Surrogate-model predictions

- Ti<sub>3</sub>AlN(100)/ThS<sub>2</sub>(100): estimated r2SCAN+rVV10 (remark: this method failed a lab check: work of separation) W<sub>sep</sub> 2.26 J/m²
- Ir(110)/HoNiSb(110): estimated r2SCAN+rVV10 (remark: this method failed a lab check: work of separation) W<sub>sep</sub> 3.69 J/m²
- AlP(100)/BeS(100): estimated r2SCAN+rVV10 W<sub>sep</sub> 1.48 J/m²
- CoGa(110)/Co<sub>2</sub>Si(100): estimated r2SCAN+rVV10 W<sub>sep</sub> 3.59 J/m²
- Ti(0001) on a C49-structured TiSi<sub>2</sub>(010) substrate: estimated r2SCAN+rVV10 (remark: this method has passed no lab check, and failed one on pairs that react) W<sub>sep</sub> 4.66 J/m²
- P-6m2 MoP(10-10) on Fd-3m Gd2Ti2O7(100): estimated r2SCAN+rVV10 (remark: this method failed a lab check: work of separation) W<sub>sep</sub> 1.32 J/m²
- LaCuO<sub>3</sub>(11-20)/NdRhO<sub>3</sub>(100): estimated r2SCAN+rVV10 (remark: this method failed a lab check: work of separation) W<sub>sep</sub> 3.26 J/m²
- Mo<sub>3</sub>B<sub>2</sub>(201)/ZnSe<sub>2</sub>(110): estimated r2SCAN+rVV10 (remark: this method failed a lab check: work of separation) W<sub>sep</sub> 2.75 J/m²
- TiN(100)/PmPo(100): estimated r2SCAN+rVV10 W<sub>sep</sub> 1.06 J/m²
- YPd<sub>3</sub>(111)/Nb<sub>5</sub>Si<sub>3</sub>(101): estimated r2SCAN+rVV10 W<sub>sep</sub> 3.36 J/m²
- FePd(101)/AgInS<sub>2</sub>(101): estimated r2SCAN+rVV10 (remark: this method failed a lab check: work of separation) W<sub>sep</sub> 1.75 J/m²
- TiH<sub>2</sub>(101)/IrSi(010): estimated r2SCAN+rVV10 W<sub>sep</sub> 3.06 J/m²
- TiW(100) [bcc (100)]/HfSi(210): estimated r2SCAN+rVV10 W<sub>sep</sub> 3.34 J/m²
- P6/mmm VB2(10-11) on Pmmn RuB2(110): estimated r2SCAN+rVV10 W<sub>sep</sub> 3.93 J/m²
- TiAl<sub>3</sub>(001)/ThP(100): estimated r2SCAN+rVV10 W<sub>sep</sub> 2.03 J/m²
- Fm-3m LaS(100) on Fm-3m LiI(110): estimated r2SCAN+rVV10 (remark: this method failed a lab check: work of separation) W<sub>sep</sub> 0.43 J/m²